Predictions of a model fitted to DFT for known or invented materials (not calculations)

We ran ML-r2SCAN+rVV10 on dicesium molybdate (Pnma) and found that its electron effective mass along the c axis is 7 m_e. When Zn2Ge2As3P (P1) is calculated with ML-r2SCAN+rVV10, the volume per atom is 22 Å^3/atom. We ran ML-r2SCAN on RhZr4Sc (Cmmm) and found that its v_l is 4.9 km/s. When Sn4Cu2Y (R-3m) is calculated with ML-r2SCAN, the elastic anisotropy (universal index) is 0.5. We ran ML-r2SCAN on Hf7Fe3 (P63mc) and found that its ρλ product along the least favorable axis is 49 ×10⁻¹⁶ Ω m². We ran ML-r2SCAN on LuZrTi2Ge8Ir (Amm2) and found that its Fermi-surface rms average of v_F is 4.7 ×10⁵ m/s. We ran ML-r2SCAN+rVV10 on MoLa3As5 (P2_1/c) and found that its daylight transmission at 10 nm thickness is 29 %. We ran ML-r2SCAN on Sc5GeS4 (I4/m) and found that its Im(ε) at 633 nm is 6. When Hg3Gd (P6_3/mmc) is calculated with ML-PBEsol, the lowest energy among non-FM spin configurations, referenced to FM is -8 meV per magnetic atom. We ran ML-r2SCAN on Zn3AlSr (Imma) and found that its formation energy per atom including spin-orbit coupling is -0.2 eV/atom. We ran ML-r2SCAN on Ti4PSe5(001) (C2/m) and found that its tensile surface stress τ averaged over in-plane directions is 0.2 N/m. When Sn2ZnNiAs4 (I-4) is calculated with ML-rev-vdW-DF2, the volume per atom is 23 Å^3/atom. When Hf5As4 (Cmce) is calculated with ML-r2SCAN, the Debye velocity is 2.6 km/s. When AlLaN2(110) (Pmc2_1) (from the bulk band edges) is calculated with ML-r2SCAN, the CBM depth below vacuum is 1.1 eV. When Al2InSi3 (P-3m1) is calculated with ML-r2SCAN, the density of states at the Fermi level is 0.24 per eV per atom. When Sn3Co2Ca2 (C2/m) is calculated with ML-r2SCAN, the ρλ product along the least favorable axis is 43 ×10⁻¹⁶ Ω m². When YTa2Fe9 (R-3m) is calculated with ML-r2SCAN, the largest intraband plasma frequency is 3.0 eV. We ran ML-HSE06 on Ti2HfO6 (Pbcn) and found that its predicted lowest direct bandgap is 4.8 eV. We ran ML-r2SCAN on Ru2Fe (Fddd) and found that its atomization energy per atom is 5.6 eV/atom. We ran ML-r2SCAN+rVV10 on Mg2CaSrO2 (I4/mmm) and found that its color coordinate L* is 70. When the cubic cobalt disilicide (111)/cubic magnesium oxide (100) interface is calculated with ML-r2SCAN+rVV10, the smallest cross-interface atomic separation is 1.9 Å. When Sc4GeAsTe2 (P2/m) is calculated with ML-r2SCAN, the ε″ (interband, 0.5 eV) is 1.3. We ran ML-r2SCAN on InBa5Si2 (I4/mcm) and found that its Pugh's ratio B/G is 1.7. When Fe4In2Li4Si6O23 (P-3c1) is calculated with ML-r2SCAN, the ΔE to next VB (same spin) is 0.00 eV.